Surrogate-model predictions

anatase (titanium dioxide), chlorine-for-oxygen substitution paired with a fluorine-for-oxygen substitution by ML-predicted HSE → pair binding energy (positive = bound) for neutral defects -0.01 eV
diamond-cubic silicon (space group Fd-3m), migration of the Ta(Si)–V(Si) pair, q=+1 by estimated HSE → migration barrier 2.2 eV
h-boron nitride, molybdenum-for-boron substitution paired with a vacancy on the boron sublattice by ML-estimated HSE (remark: shallow levels aren't counted) → E(−1/−2) - E_VBM 4.21 eV
Si2N2O (disilicon dinitride oxide) (space group Cmc21), tellurium-for-nitrogen substitution paired with copper in an interstitial position by ML-HSE → pair binding energy (positive = bound) for neutral defects 2.82 eV
α-quartz germanium dioxide (space group P3121), migration of the gallium interstitial, q=-1 by surrogate r²SCAN → migration barrier 1.3 eV
baddeleyite (zirconia), boron-for-zirconium substitution paired with fluorine in an interstitial position by estimated HSE (remark: shallow levels aren't counted) → E(0/−2) - E_VBM 1.83 eV
monoclinic hafnium oxide, potassium in an interstitial position paired with potassium in an interstitial position by ML-predicted HSE → pair binding energy (positive = bound) for K(i)[+1] + K(i)[+1] -> (K(i)-K(i))[+2] -0.12 eV
4H-SiC (space group P63mc), Ge on C's site next to Mg on Si's site by surrogate HSE → pair binding energy (positive = bound) for Fermi energy at the conduction band edge -0.27 eV
cubic yttrium oxide (space group Ia-3), phosphorus-for-oxygen substitution paired with a zirconium-for-yttrium substitution by surrogate HSE → pair binding energy (positive = bound) for neutral defects 3.24 eV
SiO2 (space group P3221), P migration by the interstitial mechanism, α-quartz, charge +3 by ML-r²SCAN → migration barrier 1.18 eV
zinc-blende gallium arsenide, calcium-for-gallium substitution paired with lithium in an interstitial position by ML-estimated HSE → pair binding energy (positive = bound) for Ca(Ga)[−1] + Li(i)[+1] -> (Ca(Ga)-Li(i))[0] 0.43 eV
HfSiO4 (space group I41/amd), Ga on Si's site next to a vacancy of O by estimated HSE → pair binding energy (positive = bound) for neutral defects 3.67 eV
2H-molybdenum disulfide, rhenium-for-molybdenum substitution paired with copper in an interstitial position by estimated HSE → pair binding energy (positive = bound) for Re(Mo)[+1] + Cu(i)[+1] -> (Re(Mo)-Cu(i))[+2] -0.39 eV
zinc-blende cadmium telluride (space group F-43m), phosphorus-for-tellurium substitution paired with a scandium-for-cadmium substitution by surrogate HSE → pair binding energy (positive = bound) for Fermi energy at the conduction band edge 0.5 eV
bixbyite scandium oxide (space group Ia-3), migration of the Nb(Sc)–V(Sc) pair, q=-1 by ML-r²SCAN → migration barrier 3.31 eV
cubic diamond (carbon), substitutional molybdenum paired with substitutional platinum by surrogate HSE → pair binding energy (positive = bound) for neutral defects 4.76 eV
zinc-blende ZnSe (space group F-43m), migration of the niobium interstitial, q=+1 by surrogate HSE → migration barrier 0.96 eV
α-tin monoxide (space group P4/nmm), silver-for-tin substitution paired with a boron-for-tin substitution by ML-HSE (remark: shallow levels aren't counted) → E(+1/0) - E_VBM 0.11 eV
fluorite calcium fluoride, nitrogen-for-fluorine substitution paired with a sulfur-for-fluorine substitution by estimated HSE → pair binding energy (positive = bound) for neutral defects 3.19 eV
2H-tungsten disulfide (space group P63/mmc), manganese-for-tungsten substitution paired with a tantalum-for-tungsten substitution by ML-estimated HSE → pair binding energy (positive = bound) for neutral defects 0.82 eV
NiSi2 (space group Fm-3m), H migration by the vacancy mechanism, fluorite-type, on Ni's site, paired with a vacancy of Ni by surrogate r²SCAN → migration barrier 2.2 eV
zinc-blende ZnTe (space group F-43m), migration of the tantalum interstitial, q=+2 by ML-estimated HSE → migration barrier 1.68 eV
ordered Hf0.5Zr0.5O2 (space group Pc), germanium-for-hafnium substitution paired with a vacancy on the oxygen sublattice, ordered alloy structure by ML-HSE → pair binding energy (positive = bound) for Ge(Hf)[−2] + V(O)[0] -> (Ge(Hf)-V(O))[−2] 1.22 eV
wurtzite gallium nitride (space group P63mc), tantalum-for-gallium substitution paired with sodium in an interstitial position by estimated HSE → pair binding energy (positive = bound) for Ta(Ga)[0] + Na(i)[+1] -> (Ta(Ga)-Na(i))[+1] 0.28 eV